Read every value below as a machine-learned estimate of what the stated method would give, not as a calculation or measurement. Some random noise has been added.

If you need the binding energy (positive if they attract) (between neutral defects) for a Ni substitutional on Ga neighboring the Cl interstitial (Ni_Ga–Cl_i) in 3C-gallium phosphide, ML-predicted HSE06 hybrid DFT gives 0.8 eV.
The solute segregation energy (energy with the dopant at its preferred interface site less that with it in the semiconductor) for one indium atom in place of a host Si atom placed at the Ti3Ir (relaxed from COD 1537950)-on-Si(110) interface (remark: an idealized interface), according to ML-predicted r2SCAN meta-GGA, is -1.4 eV.
We consider one platinum atom in an interstitial position at the interface between Gd3Si5 and SiGe(001) (remark: an idealized interface), for which the ML-predicted r2SCAN meta-GGA dopant segregation energy is -3.66 eV.
Q: What is the ML-predicted HSE06 hybrid DFT pairing energy (isolated neutral defects minus neutral pair, positive if bound) for an extra silver atom on the monolayer next to boron on the W sublattice in 1L WSe2? A: about 2.11 eV.
Question: For the TiIr3/Si(001) interface with manganese at an interstitial site (remark: an idealized interface), what is the interfacial segregation energy (energy at the preferred interface site, taking the semiconductor interior as zero) in ML-predicted r2SCAN meta-GGA? Answer: -2.5 eV.
For an interface between Sc3RuC4 and Si(110) containing the zinc-on-Si substitution (remark: an idealized interface), the bulk-to-interface segregation energy at the ML-predicted r2SCAN meta-GGA level of theory is -1.4 eV.
What does ML-predicted r2SCAN+rVV10 give for the work of adhesion (energy per area to part the interface into relaxed surfaces, leaving the impurity where the energy is lower) of TiN(001) on CoSi(110) (FeSi structure) with a sheet density of 6.5e14 nitrogen atoms per cm² trapped beneath the film (remark: this method has passed no lab check, and failed one on pairs that react)? about 1.6 J/m2.
The short answer is that the ML-predicted HSE06 hybrid DFT binding energy (neutral pair from neutral constituents, positive = bound) for the Mg–S complex (Mg_{Si}–Sᵢ) in zinc-blende Si₀.₅Ge₀.₅ (F-43m, no. 216, chemically ordered alloy) is 1.1 eV.
Modelling Se on N's site next to interstitial Cr in wurtzite AlN (P63mc) with ML-predicted HSE06 hybrid DFT, one finds that the binding energy (positive if they attract) (between neutral defects) is 0.39 eV.
The ML-predicted HSE06 hybrid DFT functional places the E_bind (neutral defects, energy released on pairing) for the Sr-S pair (Sr_{Zn}–S_{i}) in Se1 Zn1 at 1.3 eV.
Estimated pair binding energy for neutral pair from neutral constituents (> 0 is attractive) for interstitial Li next to interstitial Pd in cubic Sc2O3 (Ia-3) (ML-predicted HSE06 hybrid DFT): about 0.8 eV.
Within the ML-predicted HSE06 hybrid DFT approximation, the binding energy Eb for neutral pair from neutral constituents (energy released on pairing) for the Cr_{Si}-Naᵢ associate in diamond cubic elemental silicon (Fd3̄m, No. 227) takes the value about 1.69 eV.
Method: ML-predicted HSE06 hybrid DFT; property: binding energy (positive if they attract) (between neutral defects); structure: In on Sc's site next to S on O's site in cubic Sc2O3 (Ia-3); value: 0.37 eV.
Evaluating the work of separation after relaxation for the Ag(001)-on-CoSi2(111) (fluorite structure) interface carrying an amount of sulfur equivalent to 0.42 ML (remark: not checked against measurements) with ML-predicted r2SCAN meta-GGA gives 0.75 J/m2.
The pair binding energy for neutral defects (positive = bound) that ML-predicted HSE06 hybrid DFT assigns to P at the Si position next to Pt at the Ge position in zinc-blende Si0.5Ge0.5 (ordered arrangement of the alloy atoms) is about 1.6 eV.
ML-predicted HSE06 hybrid DFT | P substituting for Si next to Pt substituting for Si in zinc-blende CSi | E_bind for neutral pair from neutral constituents (isolated defects minus complex) | 2.00 eV
What does ML-predicted r2SCAN+rVV10 give for the work of separation after relaxation of the Pt3Sn(111)/Y2Si2O7(110) (thortveitite structure) junction incorporating a sheet density of 5.0e14 sulfur atoms per cm² (remark: this method failed a lab check: a work of adhesion's change between two substrates)? 0.7 J/m2.
